Surrogate-model predictions for materials that may not exist (not simulated directly).

* Sc₂(SiN₂)₃ (space group Pmma): ML-r2SCAN, of the electrons alone, at long wavelengths refractive index 2.3